# ML estimates for possibly hypothetical materials

[ML-r2SCAN with HSE06 band edges] Hf4CuSi4/GaN(10-10) stack (remark: this method failed a lab check): φBn = 0.63 eV
[ML-r2SCAN with HSE06 band edges] Y/diamond(110) stack (remark: this method failed a lab check): φBn = 4.22 eV
[ML-r2SCAN with HSE06 band edges] Ti4P3/BeTe(001) stack (remark: this method failed a lab check): φBn = 1.83 eV
[ML-r2SCAN with HSE06 band edges] ZrCu5/AlP(110) stack (remark: this method failed a lab check): φBn = 0.58 eV
[ML-r2SCAN with HSE06 band edges] PdTe/c-BN(001) stack (remark: this method failed a lab check): φBn = 3.45 eV
[ML-r2SCAN with HSE06 band edges] CoAl/Si(110) stack, with As segregation (remark: this method failed a lab check): φBn = 0.34 eV
[ML-r2SCAN with HSE06 band edges] LaRu2 on Cd2SeTe(110) (remark: this method failed a lab check): φBn = -0.40 eV
[ML-r2SCAN with HSE06 band edges] V3Pt/β-Ga2O3(010) stack (remark: this method failed a lab check): φBn = 0.26 eV